Machine-learning estimates, not calculations

alpha-Al2O3 (space group R-3c), Sr(Al)-Ga(Al) pair | ML-estimated HSE06 (remark: shallow levels aren't counted) | (-1/-3) level relative to the valence band maximum: 7.76 eV
monoclinic ZrO2 (space group P21/c), interstitial Cu next to interstitial Zr | ML-HSE06 | Eb (Cu(i)^{+1} + Zr(i)^{0} → (Cu(i)-Zr(i))^{+1}, energy released on pairing): 1.01 eV